{"formula": "Ti3CO2", "sg": "Fddd", "xc": "ML-r2SCAN", "ρ × λ (best axis) [×10⁻¹⁶ Ω m²]": 12.7}
{"formula": "TaCNi6", "sg": "Pmm2", "xc": "ML-r2SCAN", "ρ × λ (best axis) [×10⁻¹⁶ Ω m²]": 8.9}
{"formula": "HfZr6Nb", "sg": "Amm2", "xc": "ML-r2SCAN", "ρ × λ (best axis) [×10⁻¹⁶ Ω m²]": 14.7}
{"formula": "La2HfCo4CuIr", "sg": "P-1", "xc": "ML-r2SCAN", "ρ × λ (best axis) [×10⁻¹⁶ Ω m²]": 26.0}